Within ML-r2SCAN, Sn2SiO6 [No. 4] is found to have a static dielectric constant κ of 11.4.
Within ML-r2SCAN and HSE06, CuSr2F6 [No. 139] is found to have a static dielectric constant κ of 11.4.
V2Mg2O7 [No. 15] was studied in ML-r2SCAN, where its static dielectric constant κ equals 7.6.
Mg4Nb2O9 [P-3c1] was studied in ML-r2SCAN+U, with HSE06's ε∞, where its static dielectric constant κ equals 13.2.
Within ML-r2SCAN, Cd2Ca3As4O7 [No. 4] is found to have a static dielectric constant κ of 11.8.
Within ML-r2SCAN and r2SCAN+rVV10, In2YbKSiTeS6 [No. 1] is found to have a static dielectric constant κ of 11.5.
Within ML-r2SCAN, Sr2BeV2O8 [P21/c] is found to have a static dielectric constant κ of 9.6.
Within ML-r2SCAN, Rh2Na2GeO6 [No. 12] is found to have a static dielectric constant κ of 9.1.
Within ML-r2SCAN and r2SCAN+rVV10, HfGeTe4 [No. 36] is found to have a static dielectric constant κ of 16.7.
Within ML-r2SCAN+U and HSE06, Co2Mg3O5Cl2 [No. 44] is found to have a static dielectric constant κ of 10.0.
Y2CaO4 [No. 62] was studied in ML-PBE0, where its static dielectric constant κ equals 24.1.
Within ML-r2SCAN, Ag2AsScF6 [No. 12] is found to have a static dielectric constant κ of 15.2.
Within ML-r2SCAN and r2SCAN+rVV10, GaSe2 [No. 1] is found to have a static dielectric constant κ of 11.6.
manganese cordierite Al4Mn2Si5O18 was studied in ML-r2SCAN+U and HSE06, where its static dielectric constant κ equals 5.19.
HfPO3N [No. 76] was studied in ML-r2SCAN+U and HSE06, where its static dielectric constant κ equals 13.9.
Within ML-r2SCAN and HSE06, Cu2Bi2O5 [No. 57] is found to have a static dielectric constant κ of 18.8.
Be2YO5B [No. 74] was studied in ML-r2SCAN, where its static dielectric constant κ equals 12.2.
Hg2GeS4 [No. 82] was studied in ML-r2SCANh, where its static dielectric constant κ equals 14.8.
SnPO3H [P21/c] was studied in ML-r2SCAN and r2SCAN+rVV10, where its static dielectric constant κ equals 9.0.
Within ML-r2SCAN, Ba3Ga3TaSi2O14 [P321] is found to have a static dielectric constant κ of 11.8.
TlGdS2 [R-3m] was studied in ML-r2SCAN, where its static dielectric constant κ equals 23.6.
Ca2BaS3 [No. 164] was studied in ML-r2SCAN and r2SCAN+rVV10, where its static dielectric constant κ equals 11.8.
Within ML-r2SCAN and r2SCAN+rVV10, ScMgLiTe3 [No. 162] is found to have a static dielectric constant κ of 22.3.
Within ML-r2SCAN and HSE06, HGdCl4 [No. 88] is found to have a static dielectric constant κ of 8.7.
Ca2MgTeO6 [P21/c] was studied in ML-r2SCAN, where its static dielectric constant κ equals 12.5.
LaGa3Bi4Te2S6O4 [P4/nmm] was studied in ML-r2SCAN, where its static dielectric constant κ equals 64.0.
Within ML-r2SCAN and HSE06, YCrO4Cl [No. 14] is found to have a static dielectric constant κ of 9.8.
Within ML-r2SCAN and r2SCAN+rVV10, As2TeS6 [No. 146] is found to have a static dielectric constant κ of 26.3.
CaAu2S4O16 [No. 12] was studied in ML-r2SCAN, where its static dielectric constant κ equals 5.81.
CsReO4 [I41/a] was studied in ML-HSE06, where its static dielectric constant κ equals 5.18.
In3Cd2Al3Sb10 [No. 12] was studied in ML-r2SCAN, where its static dielectric constant κ equals 20.1.
Within ML-r2SCAN and r2SCAN+rVV10, BiScTe3 [P21/m] is found to have a static dielectric constant κ of 29.4.